AgZrRbTe3 sample notes — ML-estimated Debye temperature θ_D should be 140 K.